Surrogate-model predictions

At the ML-predicted HSE06 level, substitutional N on the C site paired with one Au atom in place of a host Si atom at nearest-neighbour distance in 4H-SiC (space group P63mc) shows a binding energy (positive if they attract) (between neutral defects) of 3.69 eV. According to ML-estimated HSE06, a nearest-neighbor pair of interstitial iron and substitutional phosphorus on the silicon sublattice in α-quartz SiO2 has a pair binding energy at total charge +1 of 0.35 eV.